Estimates, from a fitted model

Columns: ML-estimated formation enthalpy per atom [eV/atom]; ML-estimated mean atomic volume [Å³]
Al₂₃O₅₀ -2.76 8.99
Ba₄Al₆SO₁₆ -3.25 16.21
Ge3In2 (R-3m) 0.02 23.2
Dy₂MnSeO₃ -3.03 16.23
Y₀.₉₇Lu₀.₀₃MnO₃ (P6₃cm) -3.04 12.50
Ca₃Ru₂O₉ -2.07 12.08
GeC 0.12 11.92
InAgMo₂O₈ -1.74 13.01
CaLu₃Be₂Sb₃As₂ -0.88 22.9
Nd₂V₄S₁₃ -1.27 20.0
Fe₃H₆P₄Se₃ -0.23 14.40
Cr₂SeO₆ -1.67 10.08
LuSiS (Pnma) -1.47 19.95
RhSeI -0.40 24.8
CuMoO₃Cl₂ -1.43 17.42
TeBr₄ (Pbca) -0.39 35.4
HfFe₂O₄ -2.42 11.76
LiBrO₄ -0.41 12.71
YCuN₀.₀₆S₁.₉₄ -1.57 20.2
H₃Sc -0.52 7.72
TeCl₂ -0.51 29.7
NiPb₄ -0.01 25.3
Cu₀.₈Zn₀.₂Cr₂S₄ -0.81 17.32
FeH₃ 0.08 5.73